Predictions of a model fitted to DFT for known or invented materials (not calculations):

Calculations on ScAsO₄ in Cmmm, no. 65 (temperature: 300) with ML-DFT-r2SCAN yield a κL (avg., isotopically pure, 300 K, r2SCAN-BTE) of 22.8 W m-1 K-1. With ML-r2SCAN+U, we obtain for Mn3Sn3Te5Pt3O26 in P-1 (at 300 K) a κL (isotopically pure) of 6.0 W m-1 K-1. Calculations on BeSc₂Se₄ in Pnma, no. 62 (evaluated at temperature T = 300 K) with ML-r2SCAN+rVV10 yield a κL (isotopically pure) of 5.6 W m-1 K-1. Calculations on Al₃ZnIn₂TeAs₅ in Pca2₁, no. 29 (temperature: 300) with ML-DFT-r2SCAN yield a κL (avg., isotopically pure, 300 K, r2SCAN-BTE) of 11.8 W m-1 K-1. Calculations on RbVO₃ in P4mm, no. 99 (temperature: 300) with ML-DFT-r2SCAN yield a κL (avg., isotopically pure, 300 K, r2SCAN-BTE) of 3.5 W m-1 K-1. With ML-DFT-r2SCAN, we obtain for Al₆Si₄C₇N₂ in Cm, no. 8 (evaluated at temperature T = 300 K) a κL (isotopically pure) of 136 W m-1 K-1. With ML-r2SCAN+rVV10, we obtain for RaCu₂S₂ in I4/mmm, no. 139 (temperature: 300) a κL (avg., isotopically pure, 300 K, r2SCAN-BTE) of 1.35 W m-1 K-1. Calculations on CaIn₂O₄ in Pnma, no. 62 with ML-DFT-r2SCAN yield a κL (avg., isotopically pure, 300 K, r2SCAN-BTE) of 4.1 W m-1 K-1. With ML-DFT-r2SCAN, we obtain for La₂HfO₅ in Pnma, no. 62 a κL (avg., isotopically pure, 300 K, r2SCAN-BTE) of 4.0 W m-1 K-1. With ML-DFT-r2SCAN, we obtain for Nd₃GaO₆ in Cmc2₁, no. 36 a κL (avg., isotopically pure, 300 K, r2SCAN-BTE) of 4.9 W m-1 K-1. Calculations on CdMnCr4S8 in F-43m (at 300 K) with ML-DFT-r2SCAN yield a κL (isotopically pure) of 13.5 W m-1 K-1. Calculations on K₂CdCuTe₅ in P2₁2₁2₁, no. 19 (evaluated at temperature T = 300 K) with ML-r2SCAN+rVV10 yield a κL (isotopically pure) of 0.41 W m-1 K-1. Calculations on SnB₄O₇ in P1̄, no. 2 (evaluated at temperature T = 300 K) with ML-DFT-r2SCAN yield a κL (isotopically pure) of 2.74 W m-1 K-1. With ML-DFT-r2SCAN, we obtain for RaCa2ZnSi2O8 in P-3 (at 300 K) a κL (isotopically pure) of 2.50 W m-1 K-1. With ML-DFT-r2SCAN, we obtain for NiIn₂Te₄ in P3̄m1, no. 164 (evaluated at temperature T = 300 K) a κL (isotopically pure) of 3.5 W m-1 K-1. Calculations on CdInAsTe in R3m, no. 160 with ML-r2SCAN+rVV10 yield a κL (avg., isotopically pure, 300 K, r2SCAN-BTE) of 6.7 W m-1 K-1.